Machine-learning estimates, not calculations

At the surrogate r2SCAN level, Mn interstitial in the 0 charge state in rhombohedral YOF shows an activation energy for migration of 1.74 eV.
According to ML-r2SCAN, H on interstitial sites with charge -1 in ZnO (wurtzite) has a migration barrier of 1.12 eV.
According to ML-HSE06, the C_N-W_B pair in h-BN has a pair binding energy for a Fermi level at the valence band's top of 1.79 eV.
According to ML-estimated HSE06 hybrid DFT, germanium-site zirconium neighboring vanadium at an interstitial site in rutile GeO2 has a binding energy (positive if they attract) (Fermi level at mid-gap) of 0.29 eV.
According to surrogate HSE06, molybdenum at a hafnium site beside substitutional boron on the hafnium sublattice in monoclinic HfO2 (P21/c) (remark: shallow levels aren't counted) has a transition level for -2/-3 relative to the VBM of 5.24 eV.
According to ML-r2SCAN, S_As–V_As pair carrying total charge -1 in zinc-blende GaAs has a hopping barrier for long-range diffusion of 2.65 eV.
According to ML-HSE06, the Al-on-Zr substitution and Ga occupying one O site side by side in zircon, ZrSiO4 has a binding energy for Al_Zr(-1) + Ga_O(-2) → Al_Zr–Ga_O(-3) of -0.07 eV.
At the surrogate r2SCAN level, interstitially diffusing Pd in charge state 0 in zinc-blende ZnS shows a migration barrier of 0.62 eV.
According to surrogate HSE06, Cl substituting for O as a nearest neighbour of one Mn atom in an interstitial position in rhombohedral perovskite LaAlO3 (remark: shallow levels aren't counted) has a E(+2/+1) − E_VBM of 3.44 eV.
According to ML-estimated HSE06, As on F's site next to I on F's site in fluorite CaF2 (remark: shallow levels aren't counted) has a ε(-1/-2) measured down from the conduction band edge of 3.32 eV.
At the ML-HSE06 level, the Br interstitial with charge -1 in α-quartz SiO2 shows a long-range migration barrier of 0.23 eV.
At the estimated r2SCAN level, the interstitial Ni atom in the +2 charge state in C (diamond-cubic) shows a migration enthalpy of 1.11 eV.